ML estimates for possibly hypothetical materials

| Crystal | Space group | Case | Method | Remark | Result |
|---|---|---|---|---|---|
| MgCa<sub>3</sub>Na<sub>2</sub>Si<sub>2</sub>N<sub>6</sub> | P-1 | - | ML-r2SCAN meta-GGA | - | effective mass of holes 2.09 mₑ |
| amorphous Zr0.7N0.3O2.15 on SiGe3 | - | - | ML-r2SCAN with hybrid band edges | a learned potential made the glass; this method failed a lab check | conduction-band edge of the insulator above that of the semiconductor 1.42 eV |
| P3121 Te(10-10) on Pnma Sb2Se3(100) | - | - | ML-r2SCAN+rVV10 | this method failed a lab check | work of separation per unit area 0.24 J m-2 |
| FeTl<sub>4</sub>TiTh<sub>2</sub>Te<sub>7</sub> | F-43m | - | ML-DFT (PBEsol) | - | heat of formation -0.54 eV/atom |
| amorphous Sb68Ti16Al16 oxide | - | - | ML-r2SCAN meta-GGA | a learned potential made the glass | ΔE<sub>form</sub> -2.15 eV/atom |
| Nb2B15Mo4 | Cm | - | ML-r2SCAN meta-GGA | - | estimated band-gap energy 0.00 eV |
| PbGe<sub>2</sub>O<sub>6</sub> | P2<sub>1</sub>2<sub>1</sub>2 | (101) face | ML-r2SCAN meta-GGA | - | ionisation energy 7.56 eV |
| a-Si<sub>43</sub>Te<sub>57</sub> (at.%) | - | - | ML-r2SCAN+rVV10 | a learned potential made the glass | per-atom formation energy 0.05 eV/atom |
| amorphous Se80Sc20 oxide | - | - | ML-HSE06 hybrid DFT | a learned potential made the glass | estimated gap with tail states 4.47 eV |
| Lu<sub>3</sub>Sc<sub>3</sub>MnN<sub>8</sub> | R-3m | - | ML-r2SCAN meta-GGA | - | ω<sub>p</sub> 2.06 eV |
| In (101) coating on KTaO<sub>3</sub> (110) (cubic perovskite structure) | - | - | ML-r2SCAN+rVV10 | this method failed a lab check | interface separation energy 0.51 J m-2 |
| Ta<sub>2</sub>Zn<sub>3</sub>O<sub>8</sub> | C2/c | Zn<sub>i</sub> migration, ion charge: 2, path: the easiest | ML-r2SCAN on a learned potential's paths | - | migration energy barrier 0.57 eV |